# Output of a DFT surrogate for possibly hypothetical materials (not simulated directly)

According to ML-r2SCAN, amorphous 51.5Ga2O3·31.8SnO2·16.7HfO2 (remark: a learned potential made the glass) has an ε_s of 13.
At the ML-r2SCAN level, Zr3Ta2V2GaFe4 (Amm2, no. 38) shows a predicted E_g of 0.0 eV.